Machine-learning estimates, not calculations

Compound & Symmetry & System & Theory & Result \\
\hline
Ag & Fm-3m & Ta_Ag-V_Ag pair, fcc & ML-estimated r2SCAN & long-range migration barrier 0.7 eV \\
SnO2 & P42/mnm & interstitial nitrogen diffusion, rutile, charge +2 & surrogate r2SCAN & migration barrier 1.06 eV \\
Y2O3 & Ia-3 & S_int, q = -2, bixbyite & surrogate r2SCAN & energy barrier for diffusion (excluding formation) 1.71 eV \\
ZnSe & F-43m & Si substituting Se and migrating via a Se vacancy in the -2 charge state, zinc-blende & ML-r2SCAN & migration barrier 2.45 eV \\